Compound & Space group & Theory & Elastic constant (C44) [GPa] \\
\hline
Ba$_{7}$Y$_{7}$Hf$_{2}$GaGe$_{17}$Pd$_{14}$ & P1 & ML-r²SCAN & 37.0 \\
Pb$_{4}$In$_{2}$O & I4$_{1}$/amd & ML-r²SCAN & 10.0 \\
Li2Cr2SiS6 & C2/m & ML-r²SCAN & 25.6 \\
PrPtSn & F-43m & ML-r²SCAN & 25.5 \\
Bi$_{3}$Co$_{2}$O$_{7}$ & Cc & ML-r2SCAN+U & 41.3 \\
Ca4ZnGa2 & R-3m & ML-r²SCAN & 17.9 \\
Pd3RhAu4 & I4/mmm & ML-r²SCAN & 66.4 \\
Sc$_{3}$Ti$_{2}$Co$_{12}$B$_{7}$ & P6/mmm & ML-r²SCAN & 145.1 \\